Machine-learned estimates follow: all values approximate what the named method would give, and none is a calculation or measurement. Some random noise has been added.

System: the Au(111)/rock salt-type TiN(110) junction incorporating 5.9 Cr atoms per square nanometre (remark: this method has passed no lab check, and failed one on pairs that react); functional: surrogate r2SCAN+rVV10; relaxed separation energy per unit area: about 3.6 J m-2.
For a film of Sn(100) on TaN(001) (rock salt type) with S impurities at 8.3e14 cm⁻² at the interface (remark: not checked against measurements), the separation energy per unit area (after relaxation, impurity kept on the side that minimizes the energy) at the surrogate r2SCAN level of theory is 0.2 J m-2.
The predicted relaxed separation energy per unit area for a layer of Pb(111) on a substrate of β-YF3-type YF₃(111) with S at a coverage of 1.09 ML sandwiched between them (remark: not checked against measurements), using surrogate r2SCAN, is 0.2 J m-2.
Property: impurity-modified work of separation; system: the Tl(0001)-on-sinoite-type Si₂N₂O(110) interface carrying 3.0e14 atoms/cm² of F (remark: not checked against measurements); surrogate r2SCAN value: about 1.0 J m-2.
For reference, the surrogate r2SCAN+rVV10 relaxed work of separation for zircon-type ZrSiO₄(101) coated with Au(001), with Cl impurities at 7.9e14 cm⁻² at the boundary (remark: this method failed a lab check: a work of adhesion's change between two substrates) is 0.6 J m-2.
We consider a film of Al₃Sc(111) on rutile-type IrO₂(100) with H impurities at 1.1e15 cm⁻² at the interface (remark: not checked against measurements), for which the surrogate r2SCAN relaxed film-substrate work of separation is 4.2 J m-2.
The surrogate r2SCAN+rVV10 result for the film-substrate work of separation (including relaxation, with the impurity remaining on the surface where it is more stable) of the Au(111)-on-rock salt-type NbN(001) interface carrying O at 9.4 atoms per nm² (remark: this method has passed no lab check, and failed one on pairs that react) is about 0.57 J m-2.
The surrogate r2SCAN+rVV10 functional places the work of adhesion (energy per area to part the interface into relaxed surfaces, leaving the impurity where the energy is lower) for CrB-type VB(111) coated with Re(0001), with a sheet density of 1.0e15 F atoms per cm² at the boundary (remark: this method has passed no lab check, and failed one on pairs that react) at 1.2 J m-2.
